Cr1 Cu6 La4 S10 in P-1, (100)-oriented surface, from the bulk band edges / ML-HSE06 / E_vac − E_VBM 4.90 eV
monolayer PtTe2 supported on Sb (01-12) / ML-r2SCAN+rVV10 / energy per unit area to separate the interface into unrelaxed slabs 0.41 J m⁻²
fcc Pd, dilute solid solution of cobalt / ML-r2SCAN / solution energy relative to the elemental solute -0.13 eV
Ca2ZrTiSi2O10 in P-1, Al on Zr's site / ML-HSE06 (remark: further charges may be stable) / E(+/0) - E_VBM 1.22 eV
CsMg4In3Pt2 in C2/m, (11-2) surface / ML-r2SCAN / work function φ 3.28 eV
a-Sb0.41Ge0.32Te0.27 / ML-r2SCAN with HSE06's shift (remark: a learned potential made the glass; this method failed a lab check) / predicted Tauc optical gap 0.27 eV
Cu1 O6 Ru1 Te1 in C2/c / ML-r2SCAN / G 45.2 GPa
Ba1 Pb4 Se5 in Immm / ML-r2SCAN+rVV10 / effective hole mass 0.293 m0